Machine-learning estimates, not calculations

Q: What does ML-HSE06 give for a substitutional Te impurity at the O site neighboring a substitutional P impurity at the O site in polar orthorhombic hafnium dioxide [Pca2_1]?
A: The complex binding energy (P(O)⁻ + Te(O)²⁻ -> (P(O)–Te(O))³⁻, positive = bound) is 0.48 eV.

Q: What does ML-estimated HSE06 give for interstitial Mn next to interstitial N in diamond cubic Si [Fd-3m]?
A: The complex binding energy (Mn(i)⁺ + N(i)⁻ -> (Mn(i)–N(i))⁰, positive = bound) is 2.37 eV.

Q: What does estimated HSE06 give for a substitutional S impurity at the O site neighboring a substitutional Fe impurity at the Al site in alpha-aluminium oxide?
A: The complex binding energy (Fe(Al)⁻ + S(O)⁰ -> (Fe(Al)–S(O))⁻, positive = bound) is 0.54 eV.

Task: estimate the ML-HSE06 result for a substitutional Sn impurity at the C site neighboring a substitutional Cr impurity at the Si site in 4H-silicon carbide.
Answer: complex binding energy (neutral defects, positive = bound) 0.71 eV